Estimated by a model fitted to DFT

crystal	space group	system	theory	diffusion barrier [eV]
GaN	P63mc	O(i) in the -2 charge state, wurtzite	ML-predicted r2SCAN	1.6